Estimated by a model fitted to DFT

* wurtzite AlN, interstitial Ta diffusion, neutral: ML-predicted r2SCAN migration barrier 1.6 eV
* HfZrO4 in Pc, As migration by the interstitial mechanism, ordered ferroelectric, charge +3: estimated r2SCAN migration barrier 2.01 eV
* zircon (ZrSiO4), Li-N pair (Li(i)–N(O)): ML-HSE06 E_b (neutral defects, positive means attraction) 4.39 eV
* 4H-SiC in P63mc, Al on Si's site next to Cl on C's site: surrogate HSE06 E_b (Al(Si) (q = -1) + Cl(C) (q = 0) → (Al(Si)-Cl(C)) (q = -1), positive means attraction) 0.91 eV